These calculated values have been blurred a little, so none is exact

[approximate HSE] molybdenite (MoS2) (P63/mmc), vacancy-Se pair (v(S)–Se(S)) (remark: Se_S–v_S(-1) has its parts in two layers): transition level above valence band (0/-1) = 1.13 eV
[approximate HSE] wurtzite GaN, P-Li pair (P(N)–Li(Ga)) (remark: Li_Ga–P_N(+2) can rearrange into a lower defect; Li_Ga–P_N can rearrange into a lower defect): binding energy (positive if they attract) (Li_Ga(+1) + P_N(+1) → Li_Ga–P_N(+2)) = 4.77 eV